| Crystal | Symmetry | System | Method | Remark | Result |
|---|---|---|---|---|---|
| VAgHgTe3 | P2_1/m, #11 | - | ML-r2SCAN+rVV10 | - | estimated energy band gap 0.00 eV |
| CaMg2Al6O12 | P-6 | - | ML-DFT-HSE06 | - | estimated energy band gap 6.45 eV |
| La2HfO3(10-11) slab | P-62m, #189 | - | ML-DFT-r2SCAN | - | work function φ 2.61 eV |
| Ga2PdRh3 | Pmc2_1, #26 | - | ML-DFT-r2SCAN | - | average linear thermal expansion coefficient at room temperature 10.4 ppm/°C |
| Al3Sc (111) on top of CoSi2 (110) | - | - | ML-r2SCAN+rVV10 | this method failed a lab check | work of separation (WoS) 2.97 J/m^2 |
| ReTc4 | I4/m | (121) surface | ML-DFT-r2SCAN | - | work function φ 4.89 eV |
| interface of Zn0.5Cd0.5S0.8125Te0.1875 with Si0.6875Ge0.28125Sn0.03125, coherently strained to (001)-oriented Si0.78125Ge0.21875 | - | - | ML-HSE06 + spin-orbit coupling | this method failed a lab check | barrier height for electrons going from Zn0.5Cd0.5S0.8125Te0.1875 to Si0.6875Ge0.28125Sn0.03125 0.11 eV |
| Ta2Si contact to GaP (001) | - | - | ML-DFT-r2SCAN | - | areal energy density of the interface 1.16 J/m^2 |
| Sn2CaBa | P2_1/m, #11 | - | ML-r2SCAN+rVV10 | - | G-modulus 23.4 GPa |
| PdCoGe | P4/nmm, #129 | - | ML-DFT-r2SCAN | - | formation energy -0.19 eV per atom |
| InMg3N3 | R3m, #160 | - | ML-DFT-r2SCAN | - | estimated energy band gap 0.89 eV |
| CaSr2Te3 | P-3m1, #164 | - | ML-DFT-HSE06 | - | high-frequency relative permittivity 5.48 |